Formula; Space group; Theory; Remark; Predicted gap slope with log volume [eV]
Pr2Pt2O7; Fd-3m; ML-r²SCAN; 4f levels left out; -2.81
triclinic C22H28Br2O4; P-1; ML-r²SCAN+rVV10; -; 0.99
rhombohedral Y3BiS6; R-3; ML-r²SCAN+rVV10; -; 1.30
hexagonal CuVO2; P6_3/mmc; ML-r²SCAN; -; 0.56
orthorhombic Zn2TeS3; Cmc2_1; ML-r²SCAN+rVV10; -; 1.09
monoclinic Re2CaCuFe2F14; C2/c; ML-r²SCAN+U; -; 0.24
triclinic Ca2Sb3Te6PS2; P-1; ML-r²SCAN+rVV10; -; 2.82
rhombohedral K2BiVF6; R-3m; ML-r²SCAN+U; -; 0.46
ZnCoInSe4; Imma; ML-r²SCAN+U; -; 0.03
rhombohedral ZrNb3Ag9Te16; R32; ML-r²SCAN+rVV10; -; 0.98
trigonal In10Te9Se6; P-3m1; ML-r²SCAN+rVV10; -; 1.42
rhombohedral Ra5P2OS; R-3m; ML-r²SCAN+rVV10; -; 0.67
monoclinic AsSe2; C2; ML-r²SCAN+rVV10; -; 2.12
Fe2GeMo3WO16; P2/c; ML-r²SCAN+U; -; 2.24
cubic RaWF7; F-43m; ML-r²SCAN+U; -; -0.04
monoclinic Dy4SnS3O16; C2/m; ML-r²SCAN+rVV10; 4f levels left out; -1.06
orthorhombic PbCu2(SeO3)2Br2; Cmcm; ML-r²SCAN; -; 0.42
trigonal InGaV2O8; P-3m1; ML-r²SCAN+U; -; -2.27
orthorhombic Au2O3 (gold sesquioxide); Fdd2; ML-r²SCAN; -; -1.65
monoclinic Ba2GeTe2O2; P2_1/m; ML-r²SCAN+rVV10; -; 2.38
tetragonal CaMoOH4; P4_2/nmc; ML-r²SCAN+U; -; 0.44
triclinic YPO2S2; P-1; ML-r²SCAN+rVV10; -; 1.81
monoclinic AgP2O6; C2/c; ML-r²SCAN; -; -0.52
monoclinic Ba3Ge2WO9; C2/m; ML-r²SCAN+U; -; 0.60